Estimates from a network trained on simulations (not simulated directly):

[ML-r2SCAN with HSE06 band edges] rhombohedral Ba2ZnC6O6N6 [R-3], Cu incorporated on the Zn sublattice (remark: further charges may be stable): ε(−/0) − E_v = 3.5 eV
[ML-r2SCAN with HSE06 band edges] Ca5V3O12F [P63/m], Si on V's site (remark: further charges may be stable): ε(−/0) − E_v = 1.6 eV
[ML-r2SCAN with HSE06 band edges] InGa3As4 [P-43m], Ga vacancy (remark: further charges may be stable): ε(−/0) − E_v = 0.3 eV
[ML-r2SCAN with HSE06 band edges] Sr3Ti2O7 [I4/mmm], Al on Ti's site (remark: further charges may be stable): ε(−/0) − E_v = 0.7 eV
[ML-hybrid DFT (HSE06)] orthorhombic SiTeS [Cmmm], Al incorporated on the Si sublattice (remark: further charges may be stable): ε(−/0) − E_v = 0.4 eV
[ML-r2SCAN with HSE06 band edges] tetragonal CaCuSF [P4/nmm], Cr incorporated on the Cu sublattice (remark: further charges may be stable): ε(−/0) − E_v = 2.4 eV
[ML-hybrid DFT (HSE06)] SnO2 [P42/mnm], N on O's site (remark: further charges may be stable): ε(−/0) − E_v = 2.5 eV
[ML-hybrid DFT (HSE06)] orthorhombic Cu2CdSiTe2Se2 [Fmm2], Al incorporated on the Si sublattice (remark: further charges may be stable): ε(−/0) − E_v = 0.0 eV
[ML-DD-RSH-CAM] monoclinic platinum palladium sulfide Pt2PdS6 [C2/m], missing S atom (remark: further charges may be stable): ε(−/0) − E_v = 1.0 eV
[ML-r2SCAN with HSE06 band edges] SrLa2PtO5 [P4/mbm], F on O's site (remark: further charges may be stable): ε(−/0) − E_v = 2.9 eV
[ML-hybrid DFT (HSE06)] monoclinic CuAlGeSiN4 [Pc], Cr incorporated on the Al sublattice (remark: further charges may be stable): ε(−/0) − E_v = 2.5 eV
[ML-hybrid DFT (HSE06)] orthorhombic Mg2InPN4 [Pmn2_1], Fe incorporated on the Mg sublattice (remark: further charges may be stable): ε(−/0) − E_v = 3.6 eV
[ML-r2SCAN with HSE06 band edges] rhombohedral BaCaSnSbN [R3m], C incorporated on the Sb sublattice (remark: further charges may be stable): ε(−/0) − E_v = 0.2 eV
[ML-r2SCAN+rVV10 with HSE06 band edges] rhombohedral lanthanum zinc arsenide LaZn3As3 [R-3], La-on-As antisite defect (remark: further charges may be stable): ε(−/0) − E_v = 0.5 eV
[ML-hybrid DFT (HSE06)] monoclinic barium oxide BaO2 [C2/c], Al incorporated on the O sublattice (remark: further charges may be stable): ε(−/0) − E_v = 3.0 eV
[ML-hybrid DFT (HSE06)] columbite-type CaNb2O6, missing O atom (remark: further charges may be stable): ε(−/0) − E_v = 4.5 eV
[ML-r2SCAN with HSE06 band edges] orthorhombic CuAlSeS [I2_12_12_1], N incorporated on the Se sublattice (remark: further charges may be stable): ε(−/0) − E_v = 0.6 eV
[ML-r2SCAN with HSE06 band edges] rhombohedral Li3Mg5GeSb3 [R3m], missing Ge atom (remark: further charges may be stable): ε(−/0) − E_v = 1.1 eV
[ML-r2SCAN with HSE06 band edges] Ca3Si8P14 [P21/c], P vacancy (remark: further charges may be stable): ε(−/0) − E_v = 1.2 eV
[ML-DD-RSH-CAM] orthorhombic Sn(PO4)F [Pmmm], missing P atom (remark: further charges may be stable): ε(−/0) − E_v = 4.5 eV
[ML-r2SCAN+rVV10 with HSE06 band edges] triclinic VSiTe3P3O2 [P1], O-on-P antisite defect (remark: further charges may be stable): ε(−/0) − E_v = 0.6 eV
[ML-hybrid DFT (HSE06)] orthorhombic ZnSiAsP [I2_12_12_1], O incorporated on the P sublattice (remark: further charges may be stable): ε(−/0) − E_v = 1.2 eV
[ML-r2SCAN with HSE06 band edges] hexagonal scandium indium nitride ScIn2N3 [P6_3mc], Mg incorporated on the Sc sublattice (remark: further charges may be stable): ε(−/0) − E_v = 0.2 eV
[ML-hybrid DFT (HSE06)] CdSiAsP [I212121], S on Si's site (remark: further charges may be stable): ε(−/0) − E_v = 1.6 eV
[ML-hybrid DFT (HSE06)] cubic indium phosphide InP [F-43m], Ge incorporated on the P sublattice (remark: further charges may be stable): ε(−/0) − E_v = 0.3 eV
[ML-hybrid DFT (HSE06)] wurtzite-stannite Ag2ZnSiS4, Li incorporated on the Zn sublattice (remark: further charges may be stable): ε(−/0) − E_v = 0.1 eV
[ML-r2SCAN with HSE06 band edges] monoclinic Ca4Sn4Te7Se [Cm], missing Te atom (remark: further charges may be stable): ε(−/0) − E_v = 0.7 eV
[ML-r2SCAN with HSE06 band edges] hexagonal beryllium telluride BeTe [P6_3mc], Li incorporated on the Be sublattice (remark: further charges may be stable): ε(−/0) − E_v = 0.1 eV
[ML-r2SCAN with HSE06 band edges] BeSiAsP [I212121], Li on Be's site (remark: further charges may be stable): ε(−/0) − E_v = 0.1 eV
[ML-r2SCAN with HSE06 band edges] CaTiV2O8 [I-4m2], Co on Ti's site (remark: further charges may be stable): ε(−/0) − E_v = 1.5 eV
[ML-hybrid DFT (HSE06)] orthorhombic ScSbSe3 [Fdd2], missing Sc atom (remark: further charges may be stable): ε(−/0) − E_v = 0.0 eV
[ML-r2SCAN with HSE06 band edges] TiSn2O4 [P42/mbc], Al on Ti's site (remark: further charges may be stable): ε(−/0) − E_v = 0.2 eV